Task: estimate the ML-r2SCAN with HSE06 band edges result for the point defect H_{i} in monoclinic C1 Cu1 Li1 O3 (space group #14) (optimal growth conditions for forming the defect) (remark: further charges may be stable).
Answer: defect formation energy at the valence band maximum (q = 0) 1.68 eV